{"compound": "monoclinic Ru2Si3", "space_group": "P21/c, monoclinic", "system": "(0 0 1) face", "method": "ML-r2SCAN+D4", "ionization energy [eV]": 4.85}
{"compound": "monoclinic Sc4CoPt", "space_group": "C2/c, monoclinic", "method": "ML-r2SCAN", "estimated band gap [eV]": 0.00}
{"compound": "monoclinic C12H11ClFeO", "space_group": "P21, monoclinic", "method": "ML-r2SCAN+rVV10", "hole mass [m_e]": 27.7}
{"compound": "monoclinic Ba2Ag2ThS5", "space_group": "C2/m, monoclinic", "method": "ML-r2SCAN+rVV10", "remark": "without LO-TO splitting", "top optical phonon [cm-1]": 313}